Surrogate-model predictions

the V$_{8}$N(110) (P4$_{2}$/mnm)/hafnium digermanide (001) (Cmcm) interface was studied in ML-r²SCAN+rVV10, where its work of separation equals 3.79 J/m².

Within ML-r²SCAN+rVV10, the lanthanum monosulfide (100) (Fm$\bar{3}$m)/TbHg(100) (Pm$\bar{3}$m) interface is found to have a work of separation of 1.58 J/m².

the lanthanum oxide (0001)–calcium(001) interface was studied in ML-r²SCAN+rVV10 (remark: this method failed a lab check: a work of adhesion's change between two substrates), where its work of separation equals 1.07 J/m².

Within ML-r²SCAN+rVV10, the strontium oxide (001)–AgMg(110) interface (remark: this method failed a lab check: a work of adhesion's change between two substrates) is found to have a work of separation of 0.7 J/m².